Approximate values from a learned model for possibly hypothetical materials.

We ran ML-r²SCAN+rVV10 with HSE06 band edges on Ag(001) on a scheelite-structured BaWO4(001) substrate and found that its n-type barrier height is 1.94 eV.

We ran ML-DFT-r2SCAN on tetragonal Ca4La8SiC18 [P-4m2, No. 115] and found that its bulk modulus is 84 GPa.

We ran ML-r²SCAN on a learned potential's paths on v(Ge) migration in hexagonal scandium digermanide (ScGe2) [P6222, No. 180] (path: the easiest) and found that its migration energy ΔEm is 0.23 eV.

When orthorhombic LaZn2 [Imma, No. 74] is calculated with ML-DFT-r2SCAN, the bulk modulus is 56 GPa.

We ran ML-DFT-r2SCAN on a neutral O vacancy defect (v(O)) in monoclinic Fe2O(CO3)2 [C2/c, No. 15] (O-rich growth conditions) and found that its defect formation enthalpy ΔHf is 3.31 eV.

When triclinic HgGe2Si2O7 [P-1, No. 2] is calculated with ML-DFT-HSE06 (remark: without LO-TO splitting), the highest Γ-point phonon frequency is 1150 cm-1.

We ran ML-r²SCAN+rVV10 on a neutral Sb vacancy defect (v(Sb)) in trigonal BaMn2Sb2 [P-3m1, No. 164] (Sb-rich growth conditions) and found that its defect formation enthalpy ΔHf is 3.69 eV.

We ran ML-r²SCAN+U on triclinic Ni5(SeO3)4Br2 [P-1, No. 2] and found that its predicted energy gap is 3.19 eV.

We ran an ML model of a learned potential on amorphous Mg0.49Al0.33Si0.18O1.34 and found that its ρ is 2.80 g/cc.

We ran ML-r²SCAN+rVV10 with HSE06 band edges on Fm-3m Co2MnSn(100) on F-43m GaN(110) (remark: this method failed a lab check) and found that its n-type barrier height is 1.01 eV.

When amorphous Si1O1.45N0.36 on InAs is calculated with ML-r²SCAN with hybrid band edges (remark: a learned potential made the glass; this method failed a lab check), the conduction band discontinuity (Si1O1.45N0.36 minus InAs) is 4.69 eV.

We ran ML-DFT-r2SCAN on cubic AlMo4Se8 (100) [F-43m, No. 216] (from the bulk band edges) and found that its ionization energy is 5.20 eV.

We ran ML-DFT-r2SCAN on tetragonal Ti3Tc2O10 [I41md, No. 109] and found that its bulk modulus is 240 GPa.

We ran ML-DD-r²SCANH with spin-orbit coupling on CsSb2Se4 [P-1] and found that its predicted energy gap is 1.67 eV.

We ran ML-HSE06+SOC on the junction between Al0.875In0.125P and GaN, (0001) orientation, at the in-plane lattice constant of GaN (remark: this method failed a lab check) and found that its conduction band offset Ec(GaN) − Ec(In0.125Al0.875P) is 0.11 eV.

We ran ML-DD-RSH-CAM on Mg on Al's site in Al8SbAs7 [F-43m] (remark: further charges may be stable) and found that its trap level Et − Ev (-/0) is 0.29 eV.

When trigonal BaCa2Sb2 (11-23) [P-3m1, No. 164] (from the bulk band edges) is calculated with ML-DFT-HSE06, the ionization energy is 3.89 eV.

We ran ML-r²SCAN+rVV10 on a (0001)-oriented surface of rhombohedral silicon(IV) oxide (SiO2) [R-3c, No. 167] and found that its E_surf is 1.25 J/m2.

We ran ML-DFT-r2SCAN on Zr5Ga3Cu2 [Pmm2] and found that its bulk modulus is 120 GPa.

When tetragonal Mo2TcAl [P42/mmc, No. 131] is calculated with ML-DFT-r2SCAN, the predicted energy gap is 0.00 eV.

When trigonal DyCoO2Se [P3m1, No. 156] is calculated with ML-DFT-r2SCAN, the bulk modulus is 129 GPa.

When monoclinic NaLa(SeO3)2 [P21/c, No. 14] is calculated with ML-r²SCAN+rVV10 (remark: without LO-TO splitting), the highest Γ-point phonon frequency is 849 cm-1.

When Re2Co21B6 [Fm-3m] is calculated with ML-DFT-HSE06, the predicted energy gap is 0.00 eV.

When monoclinic Rb2CdThS4 [P2/m, No. 10] is calculated with ML-r²SCAN+rVV10, the CBM effective mass is 0.66 m_0.

We ran ML-DFT-HSE06 on monoclinic RaSi(PO4)2 (001) [C2/m, No. 12] (from the bulk band edges) and found that its ionization energy is 4.74 eV.

We ran ML-r²SCAN+rVV10 on Fm-3m NaBr(100) on Fddd Sc2Te3(001) (remark: this method failed a lab check) and found that its work of separation W_sep is 0.39 J/m2.

We ran ML-HSE06+SOC on the junction between Cd0.6875Hg0.3125Se and Cd0.6875Zn0.3125S, (001) orientation, at the in-plane lattice constant of Ge (remark: this method failed a lab check) and found that its conduction band offset Ec(Zn0.3125Cd0.6875S) − Ec(Hg0.3125Cd0.6875Se) is 0.74 eV.

We ran ML-r²SCAN+U on triclinic RbNaTaReB2O10 [P-1, No. 2] and found that its low-frequency dielectric constant is 8.8.

We ran ML-DFT-HSE06 on In replacing Co (In(Co)) in tetragonal CoP2O4 [P42/mbc, No. 135] (remark: further charges may be stable) and found that its trap level Et − Ev (0/+) is 1.51 eV.

When Fddd RuAl2(111) on Cmcm ScGe(010), fit 4 is calculated with ML-r²SCAN+rVV10 (remark: this method failed a lab check), the work of separation W_sep is 2.33 J/m2.

We ran ML-DFT-r2SCAN on a (131)-oriented surface of orthorhombic terbium sesquiselenide (Tb2Se3) [Fddd, No. 70] (remark: 4f levels left out) and found that its ionization energy is 5.48 eV.

We ran ML-r²SCAN+U on triclinic Cr(SO4)2 [P1, No. 1] and found that its modulus of rigidity (G) is 27.9 GPa.